C<sub>21</sub>H<sub>15</sub>FO<sub>2</sub>Se (P2<sub>1</sub>) by ML-r2SCAN+rVV10 -> cohesion energy 5.26 eV/atom